Surrogate-model predictions

When the hexagonal BaAg$_{5}$(0001)/cubic CsF(100) interface is calculated with ML-predicted r2SCAN+rVV10 (remark: this method failed a lab check: work of separation), the work of separation is 0.5 J/m².